Crystal	Space group	Case	Method	Ionization energy [eV]
triclinic NaGaCr2O8·2H2O (100)	P-1	from the bulk band edges	ML-DFT (r2SCAN)	7.88
Al2CrO6	C2/c	(001) surface, from the bulk band edges	ML-DFT (r2SCAN)	8.21